# Learned estimates of DFT results for real and hypothetical materials (not simulated directly)

| Compound | Functional | Remark | ΔE_form [eV per atom] |
|---|---|---|---|
| melt-quenched amorphous Ta-Ge (34 at.% Ge, balance Ta) | ML-r²SCAN+rVV10 | a learned potential made the glass | -0.11 |
| melt-quenched amorphous W-Ta-Cu (16 at.% Ta and 13 at.% Cu, balance W) | ML-r2SCAN | a learned potential made the glass | 0.37 |
| amorphous Si52Zr48 oxide | ML-r²SCAN+rVV10 | a learned potential made the glass | -3.26 |
| glassy silicon aluminum boron oxide (Si0.78Al0.14B0.08O1.89) | ML-r²SCAN+rVV10 | a learned potential made the glass | -2.95 |
| amorphous Al61Zn39 oxide | ML-r²SCAN+rVV10 | a learned potential made the glass | -2.66 |
| glassy Te-S-In-P (23 at.% S, 14 at.% In and 10 at.% P, balance Te) | ML-r²SCAN+rVV10 | a learned potential made the glass | -0.12 |
| glassy aluminum bismuth silicon oxide (Bi/(Al+Bi+Si) = 0.34, Si/(Al+Bi+Si) = 0.28) | ML-r²SCAN+rVV10 | a learned potential made the glass | -2.53 |
| amorphous Co53B35Fe12 | ML-r2SCAN | a learned potential made the glass | -0.04 |
| glassy Se-Te-P (44 at.% Te and 9 at.% P, balance Se) | ML-r²SCAN+rVV10 | a learned potential made the glass | 0.09 |
| glassy ZrLaON (26.2 at.% Zr, 12.3 at.% La, 43.1 at.% O and 18.5 at.% N) | ML-r²SCAN+rVV10 | a learned potential made the glass | -3.05 |
| amorphous Si48Y42Al10 oxide | ML-r²SCAN+rVV10 | a learned potential made the glass | -3.39 |
| amorphous Co72Fe9Ge19 | ML-r2SCAN | a learned potential made the glass | 0.03 |
| glassy tin indium gallium tungsten oxide (In/(Sn+In+Ga+W) = 0.32, Ga/(Sn+In+Ga+W) = 0.13, W/(Sn+In+Ga+W) = 0.08) | ML-r²SCAN+rVV10 | a learned potential made the glass | -1.83 |
| melt-quenched amorphous Cr-Mo (9 at.% Mo, balance Cr) | ML-r2SCAN | a learned potential made the glass | 0.46 |
| glassy lanthanum hafnium aluminum oxide (Hf/(La+Hf+Al) = 0.38, Al/(La+Hf+Al) = 0.09) | ML-r²SCAN+rVV10 | a learned potential made the glass | -3.72 |
| glassy Se-Te-As (24 at.% Te and 13 at.% As, balance Se) | ML-r²SCAN+rVV10 | a learned potential made the glass | 0.07 |
| glassy zirconium tellurium tantalum oxide (Te/(Zr+Te+Ta) = 0.33, Ta/(Zr+Te+Ta) = 0.24) | ML-r²SCAN+rVV10 | a learned potential made the glass | -2.68 |
| melt-quenched amorphous Co-Y-B-Si (16 at.% Y, 12 at.% B and 12 at.% Si, balance Co) | ML-r2SCAN | a learned potential made the glass | -0.16 |
| melt-quenched amorphous Ni-Y-Li-Si (16 at.% Y, 13 at.% Li and 2 at.% Si, balance Ni) | ML-r2SCAN | a learned potential made the glass | -0.16 |
| amorphous Ga71Ag29 oxide | ML-r²SCAN+rVV10 | a learned potential made the glass | -1.70 |
| glassy LaBaZnSrON (15.6 at.% La, 14.7 at.% Ba, 14.2 at.% Zn, 2.8 at.% Sr, 47.3 at.% O and 5.3 at.% N) | ML-r²SCAN+rVV10 | a learned potential made the glass | -2.64 |
| amorphous Si73Ir10N17 at 2.576 g/cm³ | ML-r²SCAN+rVV10 | a learned potential made the glass | -0.23 |
| glassy tellurium niobium indium aluminum oxide (Nb/(Te+Nb+In+Al) = 0.29, In/(Te+Nb+In+Al) = 0.22, Al/(Te+Nb+In+Al) = 0.07) | ML-r²SCAN+rVV10 | a learned potential made the glass | -1.99 |
| glassy hafnium tellurium tantalum oxide (Te/(Hf+Te+Ta) = 0.32, Ta/(Hf+Te+Ta) = 0.19) | ML-r²SCAN+rVV10 | a learned potential made the glass | -2.76 |
| glassy AlZrWON (19.1 at.% Al, 8.7 at.% Zr, 6.9 at.% W, 62 at.% O and 3.3 at.% N) | ML-r²SCAN+rVV10 | a learned potential made the glass | -2.96 |
| glassy Ti-Te-Se-Sn (18 at.% Te, 12 at.% Se and 6 at.% Sn, balance Ti) | ML-r²SCAN+rVV10 | a learned potential made the glass | -0.54 |
| glassy titanium zirconium lutetium silicon oxide (Zr/(Ti+Zr+Lu+Si) = 0.26, Lu/(Ti+Zr+Lu+Si) = 0.21, Si/(Ti+Zr+Lu+Si) = 0.05) | ML-r²SCAN+rVV10 | a learned potential made the glass | -3.50 |
| glassy Te-S-Ge (20 at.% S and 19 at.% Ge, balance Te) | ML-r²SCAN+rVV10 | a learned potential made the glass | -0.02 |
| glassy As-Ti-Ge (38 at.% Ti and 10 at.% Ge, balance As) | ML-r²SCAN+rVV10 | a learned potential made the glass | -0.55 |
| melt-quenched amorphous Fe-B-Ni (21 at.% B and 17 at.% Ni, balance Fe) | ML-r2SCAN | a learned potential made the glass | 0.01 |
| glassy LaSiON (33.1 at.% La, 8.8 at.% Si, 40.1 at.% O and 18 at.% N) | ML-r²SCAN+rVV10 | a learned potential made the glass | -2.90 |
| glassy tantalum germanium silicon oxide (Ge/(Ta+Ge+Si) = 0.27, Si/(Ta+Ge+Si) = 0.25) | ML-r²SCAN+rVV10 | a learned potential made the glass | -2.67 |